Estimated by a model fitted to DFT

wurtzite GaN, substitutional Mg on the Ga site and one H atom in an interstitial position on neighbouring sites; estimated HSE06; binding energy (positive if they attract) (Fermi level at the conduction band's bottom) 0.38 eV
zincite (ZnO), single Mg atom replacing Zn with the Hf-on-Zn substitution as its nearest neighbour; ML-estimated HSE06; binding energy (positive if they attract) (Hf_Zn(+2) + Mg_Zn(0) → Hf_Zn–Mg_Zn(+2)) 0.02 eV
polar orthorhombic HfO2, Ca_Hf substitutional defect as a nearest neighbour of Ca at a site normally held by Hf; ML-predicted HSE06; binding energy (positive if they attract) (Fermi level at the conduction band's bottom) -0.67 eV
rock-salt MgO, Al on Mg's site next to Cl on O's site; surrogate HSE06; binding energy for Al_Mg(+1) + Cl_O(+1) + e⁻ → Al_Mg–Cl_O(+1) 0.02 eV
β-Ga2O3, W in place of one Ga atom paired with a F_i interstitial; ML-HSE06; reaction energy gain for W_Ga(+3) + F_i(-1) → W_Ga–F_i(+2) 1.47 eV
bulk 2H-WSe2, 1NN complex of the Sn-on-W substitution with the W monovacancy; ML-predicted HSE06; binding energy (positive if they attract) (Fermi level at the conduction band's bottom) -0.45 eV
crystalline InGaZnO4, with Ga and Zn ordered in rows, Hf on Zn's site next to a vacancy of O; ML-estimated HSE06; energy released by the reaction Hf_Zn(+2) + v_O(0) → Hf_Zn–v_O(+2) -0.2 eV
alpha-quartz SiO2 (P3221), N_O substitutional defect immediately neighbouring Y occupying one Si site; surrogate HSE06; Fermi-level-dependent binding energy at the valence band's top 3.13 eV
zinc-blende BAs, C substituting for As next to a Cu atom occupying a B site; estimated HSE06; binding energy of the +1 complex 1.08 eV
4H-SiC (P63mc), first-neighbour pair formed by an interstitial Li atom and F substituting for C; estimated HSE06; equilibrium binding energy at mid-gap 0.57 eV
diamond cubic Si, nearest-neighbour configuration of Pd substituting for Si and Sn occupying one Si site; ML-HSE06; binding energy (Fermi level at mid-gap) 0.24 eV
hexagonal La2O3 (P-3m1), Fe_i interstitial beside S at an O site; ML-HSE06; Fermi-level-dependent binding energy at the conduction band's bottom 0.58 eV
C-type Y2O3, K at an interstitial site as a nearest neighbour of F at a site normally held by O; surrogate HSE06; binding energy of the 0 complex 0.64 eV
zinc-blende gallium phosphide (F-43m), fluorine in an interstitial position adjacent to vanadium in an interstitial position; ML-estimated HSE; binding energy E_b (neutral pair from neutral constituents, > 0 is attractive) 2.3 eV
monoclinic ZrO2 (P21/c), nearest-neighbor pair of an extra, interstitial Co atom and Ba in place of one Zr atom; ML-predicted HSE06; binding energy (positive if they attract) (Ba_Zr(-2) + Co_i(+2) → Ba_Zr–Co_i(0)) 1.17 eV
cuprite Cu2O, Cd on Cu's site next to P on O's site; ML-HSE06; binding energy (positive if they attract) (Fermi level at mid-gap) 0.96 eV
zinc-blende GaAs, first-neighbour pair formed by C occupying one As site and a single H interstitial; ML-predicted HSE06; complex binding energy for total charge 0 1.36 eV
C (Fd-3m), sodium interstitial beside interstitial hydrogen; surrogate HSE06; binding energy (positive if they attract) (between neutral defects) 3.52 eV
Hf0.5Zr0.5O2 in hafnia's polar orthorhombic form, with Hf and Zr in alternate (001) planes, Zn occupying one Hf site immediately neighbouring Mn on the Hf sublattice; ML-estimated HSE06; binding energy (positive if they attract) (Mn_Hf(-1) + Zn_Hf(-2) → Mn_Hf–Zn_Hf(-3)) -0.05 eV
alpha-quartz GeO2 (P3121), Be_i-F_i pair; surrogate HSE06; energy released by the reaction Be_i(+2) + F_i(-1) → Be_i–F_i(+1) 2.31 eV
orthorhombic Si2N2O, nearest-neighbour configuration of F substituting for N and Mg at a site normally held by Si; ML-estimated HSE06; binding energy (positive if they attract) (Fermi level at the valence band's top) 1.37 eV
diamond-cubic Ge (Fd-3m), Pd at a site normally held by Ge in the first coordination shell of the Te_Ge substitutional defect; ML-predicted HSE06; binding energy, neutral complex from neutral partners 1.96 eV
cubic CeO2, vacancy of Ce next to interstitial Fe; ML-predicted HSE06; binding energy (positive if they attract) (v_Ce(-4) + Fe_i(+2) → v_Ce–Fe_i(-2)) 3.2 eV
bixbyite In2O3, complex of Re in place of one In atom and an extra, interstitial O atom; ML-estimated HSE06; binding energy of the pair in charge state +2 1.87 eV
2H-MoS2, B on Mo's site next to W on Mo's site; ML-HSE06; defect-pair binding energy for B_Mo(-3) + W_Mo(0) → B_Mo–W_Mo(-3) -0.17 eV
wurtzite AlN (P63mc), complex of C in place of one N atom and interstitial Al; ML-HSE06; fixed-charge binding energy for C_N(-1) + Al_i(+1) → C_N–Al_i(0) 1.49 eV
zinc-blende SiGe (F-43m), C atom occupying a Si site next to a Li atom at an interstitial site, an ordered alloy; estimated HSE06; energy released by the reaction C_Si(0) + Li_i(+1) → C_Si–Li_i(+1) -0.06 eV
zinc-blende CdTe (F-43m), As_Cd-H_i complex; ML-predicted HSE06; defect-pair binding energy for As_Cd(-1) + H_i(+1) → As_Cd–H_i(0) 1.25 eV
rhombohedral LaAlO3 (R-3c), Fe on the Al sublattice in the first coordination shell of the P-on-La substitution; estimated HSE06; binding energy of the complex formed via Fe_Al(-1) + P_La(-2) → Fe_Al–P_La(-3) 0.47 eV
rutile SnO2, C replacing an O atom paired with substitutional Ga on the Sn sublattice; ML-HSE06; equilibrium binding energy at the valence band's top 2.75 eV
α-Al2O3, B on Al's site next to Sn on Al's site; ML-HSE06; binding energy in the neutral charge state 0.63 eV
h-BN (P63/mmc), complex of F on the N site and substitutional F on the N sublattice; ML-estimated HSE06; pair binding energy at total charge +4 -2.83 eV